ML-r2SCAN with HSE06 band edges predicts that PtGe2 on 4H-SiC(000-1) (remark: this method failed a lab check) has an n-SBH of 1.33 eV.
ML-r2SCAN+rVV10 gives Si$_{3}$Ge(112) [P$\bar{4}$m2] [diamond structure (110)] deposited on silicon(100) [Fd$\bar{3}$m], coincidence cell 2 (remark: this method failed a lab check) a W$_{sep}$ of 2.50 J m-2.
ML-DFT (PBEsol) gives V$_{3}$RuS$_{6}$ [P$\bar{1}$, triclinic] an electrical resistivity at 300 K of 192 μΩ cm.
ML-RPBE gives Cd$_{5}$Zr$_{2}$O$_{9}$(201) [Pm$\bar{3}$, cubic] an energy of adsorption of CH$_{3}$ (GGA-RPBE) of 0.81 eV.
ML-r2SCAN+U predicts that Fe$_{4}$CdMgO$_{8}$(100) [F$\bar{4}$3m, cubic] (from the bulk band edges) has an ionisation energy of 5.87 eV.
ML-r2SCAN meta-GGA predicts that a neutral Pt-site vacancy in Pt$_{4}$Zr$_{3}$ [R$\bar{3}$, rhombohedral] (Pt-rich) has a formation energy of 1.94 eV.
ML-HSE06 + spin-orbit coupling gives the interface of Ga$_{0.625}$Al$_{0.375}$As with Ge$_{0.5625}$Si$_{0.4375}$ (substrate: Si$_{0.75}$Ge$_{0.25}$(001)) (remark: this method failed a lab check) a barrier height for holes going from Al$_{0.375}$Ga$_{0.625}$As to Si$_{0.4375}$Ge$_{0.5625}$ of -0.31 eV.
ML-r2SCAN meta-GGA gives a crystalline Ta$_{3}$Ni electrode on a-Al$_{2}$O$_{3}$ (remark: a learned potential made the glass; this method failed a lab check) a gate electrode EWF of 4.01 eV.
ML-r2SCAN+rVV10 gives amorphous 34.1In$_{2}$O$_{3}$·45MgO·20.9Ga$_{2}$O$_{3}$ (remark: a learned potential made the glass) a gravimetric density of 5.57 g/cm3.
ML-HSE06 hybrid DFT gives AlZn$_{2}$AgO$_{4}$ [I$\bar{4}$2m, tetragonal] an electronic contribution to the dielectric constant of 3.71.
ML-r2SCAN meta-GGA predicts that the Nb–Rh antisite pair in Rh$_{6}$Nb$_{7}$ [R$\bar{3}$m, rhombohedral] (charge: 0) has a ΔE for site exchange of a nearby atom pair of 0.56 eV.
ML-r2SCAN with HSE06's shift predicts that amorphous Al82W18 oxynitride with 50% N (remark: a learned potential made the glass; this method failed a lab check) has a predicted Tauc bandgap E$_{g}$ of 3.60 eV.